Surrogate-model predictions

| Compound | Theory | Remark | Work of separation W_sep [J/m^2] |
|---|---|---|---|
| Ti₂AlN(0001) [P6₃/mmc]/KAlF₄(001) [P4/mbm] interface | ML-r²SCAN+rVV10 | this method failed a lab check: work of separation | 0.24 |
| Ti₅Se₄(100) [I4/m]/TbZn(110) [Pm3̄m] interface | ML-r²SCAN+rVV10 | - | 1.78 |
| MnGa(001) [P4/mmm]/Au(100) [Fm3̄m] interface | ML-r²SCAN+rVV10 | - | 3.58 |
| Ag₃Sn(100) [Pmmn]/CuAu₃(110) [Pm3̄m] interface | ML-r²SCAN+rVV10 | - | 2.1 |
| C49-type TiSi₂(001) covered by Ti(0001) | ML-r²SCAN+rVV10 | this method has passed no lab check, and failed one on pairs that react | 4.1 |
| NiB(010) [Cmcm]/RbAu(100) [Pm3̄m] interface | ML-r²SCAN+rVV10 | this method failed a lab check: work of separation | 1.31 |
| Pm-3m TmIn3(111) on Pbam Ca2SnO4(010) | ML-r²SCAN+rVV10 | this method failed a lab check: work of separation | 2.15 |
| TiN(100) [Fm3̄m]/BaI₂(100) [Pnma] interface | ML-r²SCAN+rVV10 | this method failed a lab check: work of separation | 0.37 |